Formula & Symmetry & Theory & Long-wavelength refractive index \\
\hline
ZrCdSn2HgO8 & P-4 & ML-r2SCAN shifted to the HSE06 gap & 2.13 \\
C14H10ZnN6O4 & #9 & ML-r2SCAN+rVV10 shifted to the HSE06 gap & 1.75 \\
Mg4SnSe2S4 & #15 & ML-r2SCAN+rVV10 shifted to the HSE06 gap & 2.53 \\
C12H32Ta2O20P4Sn6 & #2 & ML-r2SCAN+rVV10 shifted to the HSE06 gap & 1.80 \\
Al7Se10 & R32 & ML-r2SCAN+rVV10 shifted to the HSE06 gap & 2.35 \\
Cs3SrF7 & Cm & ML-r2SCAN shifted to the HSE06 gap & 1.535 \\
Rb2Pd3PtO6 & #166 & ML-r2SCAN shifted to the HSE06 gap & 2.22 \\
CdCrSnO6 & #17 & ML-r2SCAN+U shifted to the HSE06 gap & 2.39 \\
EuMgZnWO6 & #15 & ML-r2SCAN+U shifted to the HSE06 gap & 2.26 \\
Mg2BiInTe5 & #36 & ML-r2SCAN+rVV10 shifted to the HSE06 gap & 3.15 \\
I2C3 & Pnnm & ML-r2SCAN shifted to the HSE06 gap & 2.21 \\
FeTi4(PSe4)6 & #5 & ML-r2SCAN+U shifted to the HSE06 gap & 2.92 \\
TmNbO4 (thulium niobate) & #13 & ML-r2SCAN shifted to the HSE06 gap & 2.13 \\
CdP5RuO15 & #21 & ML-r2SCAN shifted to the HSE06 gap & 1.68 \\
Cs3TlW2S8 & #164 & ML-r2SCAN+rVV10 shifted to the HSE06 gap & 2.29 \\
ordered Ba1.5Sr1.5Ti2Bi2O11 & #2 & ML-r2SCAN shifted to the HSE06 gap & 2.50 \\
CsLiThO3 & #63 & ML-r2SCAN shifted to the HSE06 gap & 1.82 \\
SrCaPI & #160 & ML-r2SCAN+rVV10 shifted to the HSE06 gap & 2.34 \\
SrLaSe3 & #127 & ML-r2SCAN+U shifted to the HSE06 gap & 2.90 \\
CaZnP2O7 & #2 & ML-r2SCAN shifted to the HSE06 gap & 1.67 \\
B2NiF8 & #15 & ML-r2SCAN+U+rVV10 shifted to the HSE06 gap & 1.388 \\
Fe2Sn3Pb2O8 & R-3m & ML-r2SCAN+U shifted to the HSE06 gap & 2.43 \\
K2CaSbH & #123 & ML-r2SCAN shifted to the HSE06 gap & 2.43 \\
HgPSe2O & #2 & ML-r2SCAN+rVV10 shifted to the HSE06 gap & 2.49 \\